Machine-learning estimates, not calculations

Crystal, Symmetry, System, Method, Remark, (-2/-4) level measured from the valence band maximum [eV]
o-HfO2, Pca21, nearest-neighbour pair of Se on the O sublattice and a single C atom replacing O, estimated HSE06, shallow levels aren't counted, 6.03